Machine-learning estimates, not calculations

At the surrogate HSE06 level, a V_O vacancy paired with a N atom at an interstitial site in polar orthorhombic HfO2 shows a fixed-charge binding energy for v_O(+2) + N_i(+2) → v_O–N_i(+4) of 0.08 eV.